Machine-learning estimates, not calculations

We ran surrogate DFT-HSE06 on P hopping between interstitial positions in bixbyite Y2O3 (q = -1) and found that its migration barrier is 1.38 eV. We ran surrogate DFT-HSE06 on Nb on the La site neighboring W on the La site in hexagonal La2O3 in P-3m1, #164 (remark: shallow levels aren't counted) and found that its (2−/−) double acceptor level above the valence band is 4.63 eV. We ran surrogate DFT-HSE06 on P on Si's site next to interstitial N in α-quartz SiO2 in P3221 (remark: shallow levels aren't counted) and found that its (2−/0) transition level above the valence band is 6.94 eV. When vacancy-assisted diffusion of substitutional As on O sites in wurtzite ZnO (q = -1) is calculated with ML-DFT-r2SCAN, the migration barrier is 2.81 eV. When Al on Si's site next to Bi on C's site in 4H-SiC in P63mc is calculated with ML-DFT-HSE06, the E_bind (Al_{Si}× + Bi_{C}•• -> (Al_{Si}–Bi_{C})••, isolated defects minus complex) is 1.38 eV. When O on Te's site next to a vacancy of Te in ZnTe in F-43m is calculated with ML-DFT-HSE06 (remark: shallow levels aren't counted), the (0/2+) transition level above the valence band is 1 eV. When Mg on the Ga site neighboring the Cr interstitial in monoclinic Ga2O3 is calculated with ML-DFT-HSE06, the E_bind (Mg_{Ga}× + Cr_{i}••• -> (Mg_{Ga}–Cr_{i})•••, isolated defects minus complex) is 1.05 eV. When a Cl substitutional neighboring the K interstitial in diamond cubic Si is calculated with ML-estimated DFT-HSE06, the E_bind (Cl_{Si}× + K_{i}• + e⁻ -> (Cl_{Si}–K_{i})×, isolated defects minus complex) is 1.07 eV. We ran ML-predicted DFT-HSE06 on In on the Ga site neighboring a N-site vacancy in wurtzite GaN (remark: shallow levels aren't counted) and found that its (+/2+) double donor level above the valence band is 0.21 eV. When Ge on the Mo site neighboring the Na interstitial in 2H-MoS2 is calculated with ML-DFT-HSE06, the E_bind (Fermi energy at the conduction band edge, isolated defects minus complex) is 1.02 eV. When Ti on the Ga site neighboring the Fe interstitial in zinc-blende GaSb is calculated with ML-DFT-HSE06, the E_bind (Fermi energy at the conduction band edge, isolated defects minus complex) is 0.11 eV. We ran surrogate DFT-HSE06 on P on the O site neighboring Ti on the Al site in θ-Al2O3 and found that its E_bind (P_{O}• + Ti_{Al}• -> (P_{O}–Ti_{Al})••, isolated defects minus complex) is -0.2 eV. We ran ML-predicted DFT-HSE06 on the H interstitial neighboring the K interstitial in cubic diamond (C) (remark: shallow levels aren't counted) and found that its (0/+) donor level above the valence band is 2.34 eV. We ran ML-predicted DFT-HSE06 on Ga on Zr's site next to In on Zr's site in monoclinic ZrO2 in P21/c and found that its E_bind (Ga_{Zr}′ + In_{Zr}′ -> (Ga_{Zr}–In_{Zr})′′, isolated defects minus complex) is -0.02 eV. When Lu on the Hf site neighboring W on the Hf site in ZrHfO4 in Pc, #7 (an ordered alloy) is calculated with ML-estimated DFT-HSE06 (remark: shallow levels aren't counted), the (5−/4−) transition level above the valence band is 5.44 eV. We ran ML-DFT-HSE06 on N on the O site neighboring the Fe interstitial in anatase TiO2 in I4_1/amd, #141 and found that its E_bind (N_{O}′ + Fe_{i}• -> (N_{O}–Fe_{i})×, isolated defects minus complex) is 0.2 eV.